# Estimates from a network trained on simulations for real and hypothetical materials (not simulated directly)

ML-r²SCAN predicts that V8Mn2Ir (C2/m) has an elastic stiffness C11 of 294 GPa. ML-r2SCAN+rVV10 and r2SCAN gives Ra4OCl6 (P6_3mc) an elastic stiffness C11 of 51 GPa. ML-r²SCAN predicts that Ti2AuSn (I4/mmm) has an elastic stiffness C11 of 188 GPa. ML-r²SCAN gives CaY2TiO6 (R3) an elastic stiffness C11 of 268 GPa.